Properties predicted by machine learning for real and hypothetical materials (not first-principles results).

When C26H20Al2Se6 (P-1) is calculated with ML-r²SCAN+rVV10, the mh* is 4.0 mₑ.
We ran ML-r²SCAN on La2Lu4Te3O18 (P-1) and found that its mh* is 7.0 mₑ.
When Ga3YO6 (P42/nmc) is calculated with ML-r²SCAN, the mh* is 3.4 mₑ.
We ran ML-r²SCAN+rVV10 on B3H11IN2 (P21/c) and found that its mh* is 5.7 mₑ.